Formula & Symmetry & Case & Method & Result \\
\hline
WBeN$_2$ & R3m, No. 160 & (10$\bar{1}$4) surface plane & ML-r2SCAN & surface energy 2.8 J/m² \\
MnNb$_6$Sb & Pm$\bar{3}$, No. 200 & (201) surface plane & ML-r2SCAN & work function 4.0 eV \\
interface between Nb$_3$Ge and 3C-SiC(001) & - & - & ML-r2SCAN & interface energy 1.8 J/m² \\
BaFe$_2$O$_7$Y$_2$ & R32, No. 155 & - & ML-r2SCAN+U & formation energy -2.8 eV per atom \\